compound; space group; case; method; remark; result
triclinic InO₁₀U₃; P1̄; -; ML-r2SCAN+U; -; electron band mass 15.5 m0
amorphous Pd-C-H (41 at.% C and 7 at.% H, balance Pd, density 2.428 g/cm³); -; -; ML-r2SCAN+rVV10; a learned potential made the glass; energy of formation 0.27 eV atom⁻¹
ML WS₂–a-Ti₀.₆Ga₀.₄O₁.₈ interface; -; -; ML-r2SCAN with hybrid band edges; "a learned potential made the glass; this method failed a lab check"; conduction band offset (insulator relative to the semiconductor) 0.44 eV
trigonal N₈O₆P₆Sr₃(0001) surface; P3̄; from the bulk band edges; ML-HSE06; -; VBM depth below vacuum 4.68 eV
monoclinic CoI₂O₆; P2₁; -; ML-r²SCAN; without LO-TO splitting; maximum zone-center phonon frequency (no LO-TO splitting) 796 cm-1
amorphous Ta0.9Be0.1O2.35 on 4H-SiC; -; -; ML-r2SCAN with hybrid band edges; "a learned potential made the glass; this method failed a lab check"; conduction band offset (insulator relative to the semiconductor) 0.35 eV
tetragonal BiTaTi; P4/nmm; (Bi_Ti + Ti_Bi) defect complex, charge: 0; ML-r2SCAN+rVV10; -; site-exchange energy for two neighboring atoms 2.52 eV
AgMgInSe3; Cm; -; ML-r2SCAN+rVV10; -; electron band mass 0.136 m0
ScCrS3; Cmcm; -; ML-r2SCAN and PBEsol+U; -; total (electronic + ionic) dielectric constant 24.3
tetragonal GeMg₂PtSr; I4mm; -; ML-r²SCAN; -; predicted bandgap energy 0.00 eV
trigonal AsMgO₆V; P3̄1c; -; ML-r²SCAN; -; total (electronic + ionic) dielectric constant 25.2
amorphous Fe-B-Co (23 at.% B and 20 at.% Co, balance Fe); -; -; ML-r²SCAN; a learned potential made the glass; ρ 7.54 g/cm3
orthorhombic O₄VY; Cmcm; Co replacing Y; ML-HSE06; further charges may be stable; (+/0) donor level above the valence band 0.65 eV
orthorhombic NbPdTe₃; Cmcm; -; ML-r²SCAN; -; compression modulus 56 GPa
orthorhombic LiNa₂O₁₀Ta₃; Pmma; -; ML-GW (G0W0 from r2SCAN); -; predicted bandgap energy 3.17 eV
Pd; Fm-3m; dilute Si solute; ML-r²SCAN; -; heat of solution with respect to the pure elemental solute -1.83 eV
InGaSb₂–a-Hf₀.₈Co₀.₂O₁.₉ interface; -; -; ML-r2SCAN with hybrid band edges; "a learned potential made the glass; this method failed a lab check"; conduction band offset (insulator relative to the semiconductor) 2.57 eV
TiPd7O16; Immm; -; ML-r²SCAN; without LO-TO splitting; maximum zone-center phonon frequency (no LO-TO splitting) 708 cm-1
orthorhombic Al₅P₃S₃; Pmm2; antisite S on the P sublattice, in the growth that favours it most; ML-r2SCAN with HSE06 band edges; further charges may be stable; formation energy with the Fermi level at midgap 0.11 eV
monoclinic Cl₂Pd; P2₁/c; antisite Pd on the Cl sublattice; ML-r2SCAN+rVV10 with HSE06 band edges; further charges may be stable; (+/0) donor level above the valence band 0.56 eV
cubic BP; F4̄3m; Si replacing B; an ML model of the study of a defect (r2SCAN, against HSE06's band edges); further charges may be stable; E_form (mid-gap Fermi level, growth conditions favoring the defect) 1.37 eV
monoclinic LiS₅Y₃; C2/c; -; ML-r2SCAN+rVV10; -; total (electronic + ionic) dielectric constant 16.4
I4/mmm SnF4(001) on R-3m Cs2O(10-14); -; -; ML-r2SCAN+rVV10 with HSE06 band edges; -; VBO (film − the substrate) -4.87 eV
Mo₃Hf/a-ZrO₂ interface; -; -; ML-r²SCAN; "a learned potential made the glass; this method failed a lab check"; gate electrode EWF 3.90 eV